# Machine-learning estimates for real and hypothetical materials (not calculations)

We ran ML-r2SCAN+rVV10 on non-crystalline ZrO₂–HfO₂–B₂O₃ (66 mol% ZrO₂, 27.7 mol% HfO₂, 6.4 mol% B₂O₃) (remark: a learned potential made the glass) and found that its mass density is 6.30 g/cm^3.